Estimates from a network trained on simulations for possibly hypothetical materials (not first-principles results).

With ML-DFT-r2SCAN, we obtain for non-crystalline Ti0.7Na0.3OxNy (N/(N+O) = 0.67) (remark: a learned potential made the glass) a dielectric constant κ (static) of 25.
With ML-DFT-r2SCAN, we obtain for amorphous Co75Ge21Bi4 oxide (remark: a learned potential made the glass) a dielectric constant κ (static) of 12.
Calculations on non-crystalline Si0.43Al0.34Hf0.23O1.83 with ML-DFT-r2SCAN (remark: a learned potential made the glass) yield a dielectric constant κ (static) of 8.
Calculations on amorphous Si59Hf28Y13 oxide with ML-DFT-r2SCAN (remark: a learned potential made the glass) yield a dielectric constant κ (static) of 8.
Calculations on non-crystalline Ga0.94Zn0.06O1.47 with ML-DFT-r2SCAN (remark: a learned potential made the glass) yield a dielectric constant κ (static) of 11.
Calculations on non-crystalline Nb17Se57Si26 with ML-DFT-r2SCAN (remark: a learned potential made the glass) yield a dielectric constant κ (static) of 9.
Calculations on non-crystalline Sr0.7Y0.19La0.11OxNy (N/(N+O) = 0.42) with ML-DFT-r2SCAN (remark: a learned potential made the glass) yield a dielectric constant κ (static) of 18.
With ML-DFT-r2SCAN, we obtain for non-crystalline Hf0.84Sc0.11Y0.05O1.92 (remark: a learned potential made the glass) a dielectric constant κ (static) of 19.
Calculations on a-GeO₂-In₂O₃ (molar ratio 73.4:26.6) with ML-DFT-r2SCAN (remark: a learned potential made the glass) yield a dielectric constant κ (static) of 11.
Calculations on amorphous S38Ge35As27 oxide with ML-DFT-r2SCAN (remark: a learned potential made the glass) yield a dielectric constant κ (static) of 6.7.
With ML-DFT-r2SCAN, we obtain for amorphous Mg50Sn50 oxide (remark: a learned potential made the glass) a dielectric constant κ (static) of 13.
With ML-DFT-r2SCAN, we obtain for amorphous Ta48Si27Cu25 oxide (remark: a learned potential made the glass) a dielectric constant κ (static) of 12.
With ML-DFT-r2SCAN, we obtain for non-crystalline Hf0.53Si0.41Ti0.06O2 (remark: a learned potential made the glass) a dielectric constant κ (static) of 11.
Calculations on amorphous Ti65Ba35 oxynitride with 39% N with ML-DFT-r2SCAN (remark: a learned potential made the glass) yield a dielectric constant κ (static) of 21.
With ML-DFT-r2SCAN, we obtain for non-crystalline Bi0.38La0.33Ti0.29O1.645 (remark: a learned potential made the glass) a dielectric constant κ (static) of 24.
Calculations on non-crystalline AlOxNy (N/(N+O) = 0.2) with ML-DFT-r2SCAN (remark: a learned potential made the glass) yield a dielectric constant κ (static) of 9.
Calculations on amorphous Ni54Nb31Mg15 oxide with ML-DFT-r2SCAN (remark: a learned potential made the glass) yield a dielectric constant κ (static) of 17.
With ML-DFT-r2SCAN, we obtain for non-crystalline Al0.58Si0.29Hf0.13O1.71 (remark: a learned potential made the glass) a dielectric constant κ (static) of 8.
Calculations on non-crystalline Sn0.57Zn0.2Ga0.14Si0.09O1.73 with ML-DFT-r2SCAN (remark: a learned potential made the glass) yield a dielectric constant κ (static) of 13.
With ML-DFT-r2SCAN, we obtain for non-crystalline Ge26Se35Si25Te14 (remark: a learned potential made the glass) a dielectric constant κ (static) of 13.
With ML-DFT-r2SCAN, we obtain for amorphous Cr76Ge15Nb9 oxide (remark: a learned potential made the glass) a dielectric constant κ (static) of 11.
With ML-DFT-r2SCAN, we obtain for non-crystalline Si0.72B0.2Na0.08O1.78 (remark: a learned potential made the glass) a dielectric constant κ (static) of 4.2.
With ML-DFT-r2SCAN, we obtain for amorphous Al56Zr31Hf13 oxide (remark: a learned potential made the glass) a dielectric constant κ (static) of 15.
Calculations on non-crystalline Bi0.54Al0.46O1.5 with ML-DFT-r2SCAN (remark: a learned potential made the glass) yield a dielectric constant κ (static) of 18.